Neural-network predictions for possibly hypothetical materials (not simulated directly):

Within ML-r2SCAN+rVV10, Zn<sub>2</sub>SnSb<sub>3</sub> (Cc, no. 9) is found to have an ω<sub>p</sub> of 3.23 eV.

Y<sub>2</sub>Mn<sub>5</sub>Pd<sub>5</sub>Au (Pmmm, no. 47) was studied in ML-r2SCAN, from the Fermi surface, where its mean plasma frequency equals 2.96 eV.